Surrogate-model predictions

When the Be_C-O_C pair in 4H-SiC (P63mc) is calculated with surrogate HSE06, the charge-conserving binding energy for Be_C(-2) + O_C(0) → Be_C–O_C(-2) is 0.85 eV.